Surrogate-model predictions

crystal	symmetry	system	theory	binding energy of the complex formed via W_Ga(+3) + Y_Ga(0) → W_Ga–Y_Ga(+3) [eV]
wurtzite GaN	P63mc	Y atom occupying a Ga site beside W in place of one Ga atom	ML-HSE06	0.12